Estimates, from a fitted model

For each compound: ML-estimated thermal conductivity [W/(m K)]; ML-estimated linear thermal expansion coefficient [10⁻⁶/K]; ML-estimated formation enthalpy [eV/atom]
Rb$_{4}$Bi$_{3}$Te$_{3}$PbCl$_{9}$ 0.341 26.9 -1.28
Zn0.68Mg0.32Se 4.20 7.2 -1.07
Cs$_{6}$W$_{6}$Se$_{2}$O$_{25}$ 0.99 22.6 -2.10
MgCd$_{3}$Te$_{4}$ 2.23 5.1 -0.63
Er$_{7}$Cd$_{2}$Te$_{2}$ 4.74 12.4 -0.71
KAg$_{2}$PdF$_{7}$ 0.72 25.1 -1.64
Nd$_{6}$Al$_{2}$P$_{6}$Se$_{3}$O$_{24}$ 2.13 8.9 -3.09
Al$_{4}$Ca$_{6}$O$_{15}$Y$_{2}$ 2.25 7.9 -3.50
BrSbCl$_{8}$O 0.82 32.6 -0.49
Cs$_{2}$Co$_{3}$Se$_{4}$ 1.27 22.9 -0.75
Er(InO$_{2}$)$_{3}$ 7.9 8.6 -2.44
Zr$_{0.224}$Hf$_{0.896}$Ir$_{0.98}$Sb$_{0.9}$ 4.74 6.8 -1.01
Pt$_{3}$(OsSi)$_{2}$ 9.7 8.3 -0.45
Zn$_{0.986}$Te$_{0.755}$Sb$_{0.2486}$As$_{0.0104}$ 4.48 8.6 -0.47
Pr$_{2}$Ge$_{2}$O$_{7}$ 2.16 8.5 -2.89
Mn$_{3}$Ge$_{2}$S$_{6}$ 2.38 12.3 -0.76
Tm$_{0.001}$Mg$_{0.8}$Mo$_{1.199}$O$_{4}$ 3.99 8.9 -2.32
Lu$_{2}$In$_{3}$ 18.4 17.1 -0.53
BiBrFeO$_{2}$ 1.64 14.2 -1.28
LaCu$_{1.25}$Sb$_{0.04}$As$_{1.96}$ 7.6 14.9 -0.86
PFeSn 9.7 12.7 -0.29
Cd$_{0.01}$Zn$_{0.99}$Te 9.4 8.2 -0.60
Na0.25K0.75AsSe2 0.80 30.5 -0.65
Rb7BiPd9Se14 0.77 26.2 -0.74
MnC4O6 3.80 13.2 -1.25
Al$_{0.11}$Ga$_{0.89}$P 27.6 5.1 -0.54
TlAlTe2 0.61 14.0 -0.52
GaHK$_{2}$O$_{5}$Pb 2.10 17.9 -1.61
monoclinic Er$_{2}$Eu$_{2}$Lu$_{2}$Si$_{6}$O$_{21}$ [C2/m] 4.22 3.3 -3.50
TaCu1.79S0.21 8.2 11.2 -0.13
Na2O3Zn 2.58 21.8 -1.43
Cu$_{0.45}$Ag$_{0.5}$AlNi$_{0.71}$Te$_{1.29}$ 11.1 13.5 -0.37